Estimates for ideal, clean interfaces

| Compound | Theory | Remark | Work of separation W_sep [J/m^2] |
|---|---|---|---|
| P6_3/mmc Mg (10-11)/Fm-3m Ir (100) stack | estimated r2SCAN+rVV10 | - | 4.37 |
| I4/m Nb5Se4 (110)/I4_1md NbP (001) stack | estimated r2SCAN+rVV10 | - | 2.84 |
| I4/m Ti5Te4 (100)/R-3c NdAlO3 (11-20) stack | estimated r2SCAN+rVV10 | this method failed a lab check: work of separation | 0.69 |
| Fm-3m BaO (100)/Fd-3m MgAl2O4 (100) stack | estimated r2SCAN+rVV10 | - | 1.86 |
| Fm-3m Al (111)/I4/mmm Ca4P2O (001) stack | estimated r2SCAN+rVV10 | this method failed a lab check: work of separation | 1.09 |
| I-42m Cu2CdSnS4 (001)/Pnma CaTiO3 (010) stack | estimated r2SCAN+rVV10 | - | 0.85 |
| R3m CsGeI3 (11-20)/Fm-3m NaCl (100) stack | estimated r2SCAN+rVV10 | - | 0.14 |
| R-3 CrCl3 (0001)/4H SiC (0001)A stack | estimated r2SCAN+rVV10 | - | 0.54 |
| Pm-3m YMg (110)/C2/m Pt3Si (110) stack | estimated r2SCAN+rVV10 | - | 3.78 |
| Fm-3m MgO(100) on F-43m VFeSb(100) | estimated r2SCAN+rVV10 | - | 1.14 |
| Co (0001)/LiTaO3 (11−20) stack | estimated r2SCAN+rVV10 | this method failed a lab check: a work of adhesion's change between two substrates | 1.55 |
| I4/mcm Ta2B (001)/P4/mbm V3B2 (100) stack | estimated r2SCAN+rVV10 | - | 5.9 |
| Pm-3m SrHg (110)/P6_3/mmc TiSe (10-10) stack | estimated r2SCAN+rVV10 | - | 1.02 |
| Ba (110)/baddeleyite-type HfO2 (111) stack | estimated r2SCAN+rVV10 | this method failed a lab check: a work of adhesion's change between two substrates | 0.89 |
| P-3m1 SrMg2As2 (0001)/Fm-3m PbTe (111) stack | estimated r2SCAN+rVV10 | - | 0.78 |
| Ir (001)/VSi2 (0001) stack | estimated r2SCAN+rVV10 | this method has passed no lab check, and failed one on pairs that react | 5.66 |
| I4/mmm Ca4Bi2O (001)/Fm-3m LiCl (100) stack | estimated r2SCAN+rVV10 | - | 0.3 |
| I4/mcm Mo5Si3 (101)/Pnma NaMgF3 (001) stack | estimated r2SCAN+rVV10 | this method failed a lab check: work of separation | 0.77 |
| P4/mmm MnAl (001)/I4/mcm Co2B (101) stack | estimated r2SCAN+rVV10 | - | 4.37 |
| Au (111)/Nb-terminated Nb2AlC (0001) stack | estimated r2SCAN+rVV10 | this method has passed no lab check, and failed one on pairs that react | 4.16 |
| R-3m KErS2 (0001)/C2/c LaNbO4 (22-1) stack | estimated r2SCAN+rVV10 | - | 0.32 |
| P6/mmm YB2 (10-11)/Fm-3m KBr (110) stack | estimated r2SCAN+rVV10 | this method failed a lab check: work of separation | 0.59 |
| Immm CsS (010)/P4_12_12 SiO2 (101) stack | estimated r2SCAN+rVV10 | - | 1.67 |
| I4/mcm Ta5Ge3(110) on Fddd TiGe2(001) | estimated r2SCAN+rVV10 | - | 3.8 |
| R-3m PtCoO2 (0001)/P-42_1m AgYTe2 (101) stack | estimated r2SCAN+rVV10 | this method failed a lab check: work of separation | 3.12 |
| F-43m GaSb (110)/Fm-3m LiCl (100) stack | estimated r2SCAN+rVV10 | - | 0.21 |
| Pm-3m Pd3Sn(111) on Fm-3m K2O(111) | estimated r2SCAN+rVV10 | this method failed a lab check: work of separation | 0.59 |
| Pm-3m MgAg(110) on Fddd Sc2S3(001) | estimated r2SCAN+rVV10 | this method failed a lab check: work of separation | 0.91 |
| P63/mmc Ti2AlC(0001) on I4/mcm Hf2Si(211) | estimated r2SCAN+rVV10 | - | 4.13 |
| Cmcm NbB (111)/P4/nmm BaHCl (001) stack | estimated r2SCAN+rVV10 | this method failed a lab check: work of separation | 0.7 |
| P2_1/m Bi2In4S9 (100)/Fm-3m BaO (100) stack | estimated r2SCAN+rVV10 | - | 0.38 |
| Pnma CoB (210)/Pm-3m HoTl (110) stack | estimated r2SCAN+rVV10 | - | 2.97 |